Rough figures, taken from calculations and perturbed at random

Crystal, System, Theory, Remark, Result
corundum (Al2O3), complex of Ge replacing Al and Ti replacing Al, approximate HSE, -, transition level ε(2-/-) measured down from the CBM 0.8 eV
AlN, complex of Y replacing Al and Y replacing Al, approximate HSE, -, transition level ε(0/+) measured down from the CBM 5.59 eV
m-ZrO2, complex of Hf replacing Zr and La replacing Zr, approximate HSE, the host may rearrange around Hf_Zr–La_Zr(+1), transition level ε(+/2+) measured down from the CBM 5.13 eV